# Predictions of a model fitted to DFT for real and hypothetical materials (not simulated directly)

When La4SnBi2Se (space group P2/m) is calculated with ML-r2SCAN+rVV10, the plasma frequency is 1.46 eV. We ran ML-r²SCAN on Cu$_3$IrLa$_4$ (space group Pmm2) and found that its plasma frequency is 3.50 eV.